These calculated values have been blurred a little, so none is exact

When Sr on Zr's site next to interstitial H in monoclinic ZrO2 (P21/c) is calculated with approximate HSE06 (remark: the host may rearrange around Sr_Zr–H_i(+2); a lower state of Sr_Zr–H_i(+2) may be missing; the host may rearrange around Sr_Zr–H_i(+1)), the (2+/+) double donor level above the valence band is 0.38 eV.
We ran approximate HSE06 on the P–O complex (P_{Si}–O_{i}) in 4H-silicon carbide (P6_3mc) and found that its (+/−) transition level above the valence band is 2.24 eV.
We ran approximate HSE06 on the In–vacancy complex (In_{Ga}–V_{Ga}) in wurtzite gallium(III) nitride (P6_3mc) (remark: In_Ga–v_Ga can rearrange into a lower defect) and found that its (2−/3−) triple acceptor level above the valence band is 2.89 eV.
When a C dopant on an O site (C_{O}) in β-gallium(III) oxide is calculated with approximate HSE06 (remark: C_O(+5) may not be converged), the (5+/4+) transition level above the valence band is 0.53 eV.
We ran approximate HSE06 on the Al–N complex (Al_{Zr}–N_{O}) in ordered Hf0.5Zr0.5O2 (Pc) (ordered mixed crystal) and found that its (+/−) transition level above the valence band is 2.13 eV.
When B on Si's site next to Pt on Si's site in diamond cubic Si (Fd-3m) is calculated with approximate HSE06, the (+/0) donor level above the valence band is -0.07 eV.
We ran approximate HSE06 on N on O's site next to Ti on Hf's site in HfO2 (Pca21) and found that its (2−/3−) triple acceptor level above the valence band is 5.6 eV.
We ran approximate HSE06 on a vacancy of Ca next to a vacancy of Ca in CaF2 (Fm-3m) (remark: the host may rearrange around v_Ca–v_Ca(0); the host may rearrange around v_Ca–v_Ca(-1)) and found that its (0/−) acceptor level above the valence band is 1.59 eV.
When the Na–Na complex (Na_{Zn}–Na_{Zn}) in wurtzite zinc(II) oxide (P6_3mc) is calculated with approximate HSE06, the (−/2−) double acceptor level above the valence band is 1 eV.
When the P–Ta complex (P_{S}–Ta_{Mo}) in molybdenite (molybdenum disulphide) (P6_3/mmc) is calculated with approximate HSE06, the (0/−) acceptor level above the valence band is -0.03 eV.
We ran approximate HSE06 on the F–F complex (F_{O}–F_{O}) in corundum (aluminum oxide) and found that its (0/2−) transition level above the valence band is 7.79 eV.
We ran approximate HSE06 on the Sc–vacancy complex (Sc_{Mg}–V_{Mg}) in periclase (magnesia) and found that its (0/−) acceptor level above the valence band is 0.54 eV.